# Predictions of a model fitted to DFT for known or invented materials (not first-principles results)

With ML-r2SCAN+rVV10, we obtain for cubic V6UEr (space group #225) (remark: 4f moments left out) a largest atomic moment of 1.59 μB. With ML-r2SCAN+rVV10, we obtain for amorphous Si83Mg17 oxynitride with 25% N (remark: a learned potential made the glass) a mean bond length of 1.737 Å. With ML-r²SCAN, we obtain for orthorhombic Bi2Tl5TaBa2O11 (space group #36) a formation energy with spin-orbit coupling of -1.73 eV/atom. Calculations on a hydrogen interstitial defect (H_i) in orthorhombic SnHfS3 (space group #62) with ML-r2SCAN+rVV10, against HSE06's band edges yield a defect's deepest level, from the nearer band edge of 0.395 eV. Calculations on Sr7ZrI16 (space group I4cm) with ML-r2SCAN+rVV10 and r2SCAN yield a strongest infrared line's intensity of 656 km/mol. With ML-r²SCAN, we obtain for triclinic Sn4Zr5O15 (space group #2) a distance to the next conduction band of 0.26 eV. Calculations on Fe5RhPd6 (space group P2/m) with ML-r²SCAN yield a volume of 13.9 Å³ per atom. With ML-r²SCAN, we obtain for cubic GaIrTcIn (space group #216) an interband ε2 (0.75 eV) of 24.9. Calculations on HfMgAu2 (space group Pmmn) with ML-r²SCAN yield a reflectance (550 nm) of 51.7 %. With ML-r2SCAN+rVV10 shifted to the HSE06 gap, we obtain for Ca2Zn2O2TeS (space group P3m1) a refractive index at 589 nm (across c) of 2.42. With ML-r2SCAN shifted to the HSE06 gap, we obtain for cubic U2LaRb3O9 (space group #215) a refractive index at long wavelengths of 1.98. Calculations on monoclinic GaLiNa2I4 (space group #10) with ML-r2SCAN+rVV10 shifted to the HSE06 gap yield a direct absorption at 589 nm of 0.0 per μm.